Surrogate-model predictions

Pnma Co2Si(100) on Fd-3m YNi2(100) | surrogate r2SCAN+rVV10 | W_sep: 3.88 J m-2
YTaO4 (001) [P2/c]/BiTaO4 (010) [Pnna] junction | surrogate r2SCAN+rVV10 | W_sep: 0.53 J m-2
MoO2 (010) [P2_1/c]/AuSn4 (010) [Ccce] junction | surrogate r2SCAN+rVV10 | W_sep: 0.56 J m-2
Cr3C2 (100) [Pnma]/Bi2OS2 (001) [P4/nmm] junction | surrogate r2SCAN+rVV10 (remark: this method failed a lab check: work of separation) | W_sep: 2.43 J m-2
FePt (001) [P4/mmm]/Ni (100) [Fm-3m] junction | surrogate r2SCAN+rVV10 | W_sep: 4.39 J m-2
TiRu (110) [Pm-3m]/Mo2GaC (10-10) [P6_3/mmc] junction | surrogate r2SCAN+rVV10 | W_sep: 3.44 J m-2
TiRu (110) [Pm-3m]/CuI (110) [F-43m] junction | surrogate r2SCAN+rVV10 (remark: this method failed a lab check: work of separation) | W_sep: 1.62 J m-2
Pd (001)–C (111) (diamond type) interface | surrogate r2SCAN+rVV10 (remark: this method failed its lab check) | W_sep: 2.19 J m-2
I41/amd Sn(100) on Fm-3m Rb2Se(110) | surrogate r2SCAN+rVV10 (remark: this method failed a lab check: work of separation) | W_sep: 0.49 J m-2
P63/mmc Nb2GaC(0001) on Cmc21 Bi2SiO5(100) | surrogate r2SCAN+rVV10 (remark: this method failed a lab check: work of separation) | W_sep: 4.27 J m-2
NiMnSb (111) [F-43m]/LaZn5 (10-10) [P6/mmm] junction | surrogate r2SCAN+rVV10 | W_sep: 2.74 J m-2
Pm-3m ThTe(110) on P63mc ZnO(10-10) | surrogate r2SCAN+rVV10 (remark: this method failed a lab check: work of separation) | W_sep: 2.06 J m-2